Q: What does ML-r2SCAN with HSE06 band edges give for interstitial hydrogen (H_i) in sulvanite-type Cu3VSe4 (remark: further charges may be stable)?
A: The transition level above valence band (+1/0) is 0.59 eV.

Task: estimate the ML-r2SCAN+rVV10 with HSE06 band edges result for interstitial hydrogen (H_i) in orthorhombic In4As3P (No. 25) (remark: further charges may be stable).
Answer: transition level above valence band (+1/0) 0.64 eV